Machine-learning estimates, not calculations

With ML-predicted r2SCAN+rVV10, we obtain for Rh(111) deposited on MoSi-terminated Mo<sub>3</sub>Si(001) (remark: this method has passed no lab check, and failed one on pairs that react) a work of separation of 4.86 J/m^2.